Rough figures, taken from calculations and perturbed at random.

For diffusion of the Ag_Au-V_Au complex in Au, the highest saddle-point energy for solute jumps at the approximate r2SCAN level of theory is about 0.20 eV.
The entry for diffusion of the Sn_Zn-V_Zn complex in ZnO (charge state 0) records the approximate HSE06 highest saddle-point energy for solute jumps as about 1.19 eV.
The approximate r2SCAN functional places the highest saddle-point energy for solute jumps for diffusion of the Cr_Pt-V_Pt complex in Pt (remark: In r2SCAN the guest polarises the host, so that the supercell has 14 Bohr magnetons at the lowest form, and 8 at the saddle) at about 1.3 eV.
We report the approximate r2SCAN highest saddle-point energy for solute jumps for diffusion of the Ag_Zr-V_Zr complex in ZrN (#225, rock-salt) as 0.62 eV.
Here the highest saddle-point energy for solute jumps for Zn migration by the vacancy mechanism in Ta (Im-3m, bcc, on Ta's site, paired with a vacancy of Ta) is given by approximate r2SCAN as about 0.86 eV.
The approximate HSE06 result for the highest saddle-point energy for solute jumps of diffusion of the Al_Si-V_Si complex in SiC (#216, 3C, charge state -1) (remark: The program warned of excitonic_instability at the lowest form or on the highest hop, so an electronic state may not be the lowest; At the highest saddle the closed shell isn't the lowest electronic state; If the spin changes on the way, to 2 unpaired electrons, the barrier in r2SCAN could be as low as 4.79 eV; If the spin changes on the way, to 2 unpaired electrons, the barrier in HSE06 could be as low as 5.42 eV) is about 5.05 eV.
Within the approximate r2SCAN approximation, the highest saddle-point energy for solute jumps for Te migration by the vacancy mechanism in AlAs (F-43m, zinc-blende, on As's site, paired with a vacancy of As, charge +2) (remark: The guest and the vacancy have formal charges of one sign, so they may repel, and be kept together only by the definition) takes the value about 3.0 eV.
Result for vacancy-mediated vanadium diffusion on the W sublattice in W, approximate r2SCAN level, highest saddle-point energy for solute jumps: 1.8 eV.
Checked the approximate HSE06 highest saddle-point energy for solute jumps for diffusion of the Hf_Y-V_Y complex in YOF (#166, rhombohedral, charge state -2) and got about 3.0 eV.
The predicted highest saddle-point energy for solute jumps for diffusion of the Co_Ru-V_Ru complex in Ru, using approximate r2SCAN, is 1.48 eV.
For diffusion of the S_O-V_O complex in BeO (#186, wurtzite, charge state +2), approximate HSE06 gives the highest saddle-point energy for solute jumps as about 1.1 eV.
The approximate r2SCAN highest saddle-point energy for solute jumps for diffusion of the Zn_Al-V_Al complex in AlAs (charge state -4) (remark: The guest and the vacancy have formal charges of one sign, so they may repel, and be kept together only by the definition) is 0.64 eV.
